Estimates from a network trained on simulations (not first-principles results).

Calculations on amorphous 93.6SiO₂·6.4Sc₂O₃ with ML-HSE06 (remark: a learned potential made the glass) yield a predicted gap with tail states of 6.01 eV.